# Predictions of a model fitted to DFT for known or invented materials (not calculations)

[ML-r²SCAN+rVV10] Ni3Sr10Ba5Sb2P4 in #156: elastic constant (C33) = 44 GPa
[ML-r2SCAN] IrNiSc2 in #123: elastic constant (C33) = 208 GPa
[ML-r2SCAN] Ag2Au3Ti in #194: elastic constant (C33) = 197 GPa
[ML-r2SCAN] Sc4SiAsTe2 in P2/m: elastic constant (C33) = 129 GPa